Machine-learning estimates, not calculations

Calculations on P42/mnm NiF2(100) on Fm-3m BaS(100) with ML-r²SCAN+rVV10 yield a work of separation of 0.8 J/m2.
Calculations on a Fm3̄m Co₂MnSi (110)/Fm3̄m Ni (100) junction with ML-r²SCAN+rVV10 yield a work of separation of 4.4 J/m2.
With ML-r²SCAN+rVV10, we obtain for R-3m B6As(01-12) on Fm-3m Be2C(111) a work of separation of 2 J/m2.
Calculations on Pm-3m LuPd(110) on P6222 TaGe2(10-10) with ML-r²SCAN+rVV10 yield a work of separation of 3 J/m2.
Calculations on a Fd3̄m ZnCr₂O₄ (100)/Fm3̄m SrO (100) junction with ML-r²SCAN+rVV10 yield a work of separation of 1.4 J/m2.
With ML-r²SCAN+rVV10, we obtain for an Ibam Ba₂ZnAs₂ (010)/P6₃/mmc BN (0001) junction a work of separation of 0.3 J/m2.
Calculations on a P4/mmm MnPd (110)/P6₃/mmc Ru (101̄1) junction with ML-r²SCAN+rVV10 yield a work of separation of 4.1 J/m2.
Calculations on an I4/mmm La₂BiO₂ (101)/P4/mmm Sr₂Nb₅O₉ (001) junction with ML-r²SCAN+rVV10 yield a work of separation of 1 J/m2.
Calculations on R-3c Ga2O3(01-12) on P63mc CdSe(11-20) with ML-r²SCAN+rVV10 yield a work of separation of 0.8 J/m2.
Calculations on a P3̄m1 Ti₂O (101̄0)/R3̄m NaInSe₂ (101̄1) junction with ML-r²SCAN+rVV10 (remark: this method failed a lab check: work of separation) yield a work of separation of 2.5 J/m2.
Calculations on a R3̄ CaSnO₃ (011̄2)/Fd3̄m MgAl₂O₄ (100) junction with ML-r²SCAN+rVV10 yield a work of separation of 2.5 J/m2.
Calculations on a Cmmm Nb₅B₆ (010)/P3̄1m Ta₂N (101̄0) junction with ML-r²SCAN+rVV10 yield a work of separation of 4.3 J/m2.